Machine-learning estimates, not calculations

| crystal | theory | remark | W_sep [J/m^2] |
|---|---|---|---|
| Pm-3m TaIr3(100) on Pm-3m TiIr3(100) | ML-predicted r²SCAN+rVV10 | - | 8.1 |
| cubic CdS(110) deposited on ferroelectric orthorhombic HfO2(110) | ML-predicted r²SCAN+rVV10 | - | 1 |
| tetragonal CuAu(110) deposited on β-YSF(10-10) | ML-predicted r²SCAN+rVV10 | this method failed a lab check: work of separation | 0.7 |
| CsCl-type YbIn(100) deposited on chalcopyrite CuAlTe2(103) | ML-predicted r²SCAN+rVV10 | this method failed a lab check: work of separation | 1.6 |
| cubic Ir3Ge7(110) deposited on hexagonal NbN(10-10) | ML-predicted r²SCAN+rVV10 | - | 1.6 |
| cubic Laves phase HfMo2(110) deposited on hexagonal Ti2GaC(0001) | ML-predicted r²SCAN+rVV10 | - | 4.1 |
| Cmcm ZrSi2(001) on Fm-3m NaI(100) | ML-predicted r²SCAN+rVV10 | this method failed a lab check: work of separation | 0.4 |
| β-FeSi2(110) deposited on trigonal La2O2Se(01-11) | ML-predicted r²SCAN+rVV10 | - | 1 |
| tetragonal V3B2(100) deposited on tetragonal ZnCN2(100) | ML-predicted r²SCAN+rVV10 | this method failed a lab check: work of separation | 2 |
| cubic TmAu(100) deposited on tetragonal ZnGa2S4(100) | ML-predicted r²SCAN+rVV10 | this method failed a lab check: work of separation | 2.1 |
| CsCl-type YbIn(111) deposited on tetragonal TiGa3(101) | ML-predicted r²SCAN+rVV10 | - | 2.3 |
| P21/c HfO2(10-1) on Pmn21 Ag3AsS4(010) | ML-predicted r²SCAN+rVV10 | - | 0.6 |